Surrogate-model predictions

Crystal & Method & Interfacial work of separation [J/m2] \\
\hline
Nb(111) (Im$\bar{3}$m)/Dy(0001) (P6$_3$/mmc) junction & ML-r2SCAN+rVV10 & 3.1 \\